| Compound | Theory | Remark | Vth change [V] |
|---|---|---|---|
| amorphous SiO2/HfO2 with an oxide layer of 75% Y and 25% Mg | ML-r²SCAN | a learned potential made the glass; this method failed a lab check; the HfO2 is largely crystalline | -0.390 |
| amorphous SiO₂/HfO₂ with a mixed-oxide dipole layer (50% Sr, 50% Nb) | ML-r²SCAN | a learned potential made the glass; this method failed a lab check; the HfO2 is largely crystalline | -0.661 |
| amorphous SiO₂/HfO₂ with a mixed-oxide dipole layer (75% Mo, 25% Mg) | ML-r²SCAN | a learned potential made the glass; this method failed a lab check; the HfO2 is largely crystalline | -0.246 |
| amorphous SiO₂/HfO₂ with a mixed-oxide dipole layer (75% Ce, 25% Cs) | ML-r²SCAN | a learned potential made the glass; this method failed a lab check; the HfO2 is largely crystalline | -0.714 |
| amorphous SiO₂/HfO₂ with a mixed-oxide dipole layer (50% Sr, 50% Y) | ML-r²SCAN | a learned potential made the glass; this method failed a lab check; the HfO2 is largely crystalline | -0.839 |
| amorphous SiO₂/HfO₂ with a mixed-oxide dipole layer (50% Ce, 50% Pm) | ML-r²SCAN | a learned potential made the glass; this method failed a lab check; the HfO2 is largely crystalline | -0.506 |
| amorphous SiO₂/HfO₂ gate stack with NaO_x dipole layer | ML-r²SCAN | a learned potential made the glass; this method failed a lab check; the HfO2 is largely crystalline | -1.634 |
| amorphous SiO₂/HfO₂ with a mixed-oxide dipole layer (75% Nb, 25% Sc) | ML-r²SCAN | a learned potential made the glass; this method failed a lab check; the HfO2 is largely crystalline | -0.144 |
| amorphous SiO₂/HfO₂ with a mixed-oxide dipole layer (50% Cs, 50% V) | ML-r²SCAN | a learned potential made the glass; this method failed a lab check; the HfO2 is largely crystalline | -1.273 |
| amorphous SiO₂/HfO₂ gate stack with TiO_x dipole layer | ML-r²SCAN | a learned potential made the glass; this method failed a lab check; the HfO2 is largely crystalline | -0.090 |
| amorphous SiO₂/HfO₂ with a mixed-oxide dipole layer (75% Ra, 25% Hg) | ML-r²SCAN | a learned potential made the glass; this method failed a lab check; the HfO2 is largely crystalline | -1.259 |
| amorphous SiO₂/HfO₂ with a mixed-oxide dipole layer (75% Ag, 25% Ti) | ML-r²SCAN | a learned potential made the glass; this method failed a lab check; the HfO2 is largely crystalline | -0.859 |
| amorphous SiO₂/HfO₂ with a mixed-oxide dipole layer (75% Ce, 25% Sr) | ML-r²SCAN | a learned potential made the glass; this method failed a lab check; the HfO2 is largely crystalline | -0.592 |
| amorphous SiO₂/HfO₂ with a mixed-oxide dipole layer (75% Zr, 25% Ra) | ML-r²SCAN | a learned potential made the glass; this method failed a lab check; the HfO2 is largely crystalline | -0.493 |
| a-SiO₂/(Al,Ho)O_x/a-HfO₂ (interlayer with Al:Ho = 50:50 and 10.9×10¹⁴ cations cm⁻²) | ML-r²SCAN | a learned potential made the glass; this method failed a lab check; the HfO2 is largely crystalline | -0.152 |
| amorphous SiO2/HfO2 with an oxide layer of 50% Al and 50% V | ML-r²SCAN | a learned potential made the glass; this method failed a lab check; the HfO2 is largely crystalline | 0.029 |
| a-SiO₂/(Bi,Ce)O_x/a-HfO₂ (interlayer with Bi:Ce = 50:50 and 3.6×10¹⁴ cations cm⁻²) | ML-r²SCAN | a learned potential made the glass; this method failed a lab check; the HfO2 is largely crystalline | -0.590 |
| amorphous SiO₂/HfO₂ with a mixed-oxide dipole layer (50% Ca, 50% Ti) | ML-r²SCAN | a learned potential made the glass; this method failed a lab check; the HfO2 is largely crystalline | -0.442 |
| amorphous SiO2/HfO2 with an oxide layer of 75% Tm and 25% Mg | ML-r²SCAN | a learned potential made the glass; this method failed a lab check; the HfO2 is largely crystalline | -0.273 |
| amorphous SiO2/HfO2 with an oxide layer of 75% P and 25% Ce | ML-r²SCAN | a learned potential made the glass; this method failed a lab check; the HfO2 is largely crystalline | -0.635 |
| amorphous SiO₂/HfO₂ with a mixed-oxide dipole layer (75% Nb, 25% Li) | ML-r²SCAN | a learned potential made the glass; this method failed a lab check; the HfO2 is largely crystalline | -0.434 |
| amorphous SiO₂/HfO₂ with a mixed-oxide dipole layer (50% Eu, 50% Ti) | ML-r²SCAN | a learned potential made the glass; this method failed a lab check; the HfO2 is largely crystalline | -0.224 |
| amorphous SiO₂/HfO₂ with a mixed-oxide dipole layer (75% La, 25% Yb) | ML-r²SCAN | a learned potential made the glass; this method failed a lab check; the HfO2 is largely crystalline | -0.557 |
| a-SiO₂/(Ag,Lu)O_x/a-HfO₂ (interlayer with Ag:Lu = 50:50 and 10.9×10¹⁴ cations cm⁻²) | ML-r²SCAN | a learned potential made the glass; this method failed a lab check; the HfO2 is largely crystalline | -0.804 |